ML-r2SCAN predicts that Sn$_{24}$TaO$_{4}$(PO$_{4}$)$_{7}$(211) (space group I23) has a surface energy γ of 0.31 J m⁻².

ML-r2SCAN+rVV10 gives the (01-13) surface of CsKTl2Te2 (space group P-3m1) a surface energy γ of 0.29 J m⁻².

ML-r2SCAN gives the (110) surface of Li9Ti20N30 (space group C2) a surface energy γ of 1.29 J m⁻².

ML-r2SCAN predicts that the (01-12) surface of Na2Ta4O11 (space group R-3c) has a surface energy γ of 1.14 J m⁻².

ML-r2SCAN gives YMg$_{4}$Zr$_{3}$(110) (space group Im$\bar{3}$m) a surface energy γ of 1.21 J m⁻².

ML-r2SCAN+rVV10 gives CsAgSe$_{4}$(001) (space group P2$_{1}$2$_{1}$2$_{1}$) a surface energy γ of 0.23 J m⁻².

ML-r2SCAN predicts that the (312) surface of NdAg2Mn5O12 (space group I4mm) has a surface energy γ of 1.17 J m⁻².

ML-r2SCAN predicts that Zr$_{7}$GeW$_{3}$Se$_{2}$N(210) (space group P4mm) has a surface energy γ of 1.88 J m⁻².

ML-r2SCAN gives the (3-2-12) surface of Ba7Sn(LaO3)6 (space group R-3) a surface energy γ of 0.76 J m⁻².

ML-r2SCAN+rVV10 predicts that La$_{4}$NiSb$_{5}$(10$\bar{2}$) (space group P2$_{1}$/c) has a surface energy γ of 0.87 J m⁻².

ML-r2SCAN gives Ac$_{3}$Si$_{6}$N$_{11}$(210) (space group P4bm) a surface energy γ of 1.95 J m⁻².

ML-r2SCAN+D4 predicts that CsTaWN$_{4}$(11$\bar{2}$2) (space group P31m) has a surface energy γ of 1.34 J m⁻².

ML-r2SCAN+rVV10 predicts that Sn$_{2}$SiSe$_{4}$(010) (space group P2$_{1}$2$_{1}$2$_{1}$) has a surface energy γ of 0.24 J m⁻².

ML-r2SCAN gives Zn$_{2}$PdPtAu(01$\bar{1}$1) (space group P3m1) a surface energy γ of 1.22 J m⁻².

ML-r2SCAN gives La$_{9}$Sc$_{7}$Tl$_{4}$Zn$_{16}$Au$_{6}$(100) (space group C2/m) a surface energy γ of 1.09 J m⁻².

ML-r2SCAN predicts that TiHfC(10$\bar{1}$3) (space group P3m1) has a surface energy γ of 2.09 J m⁻².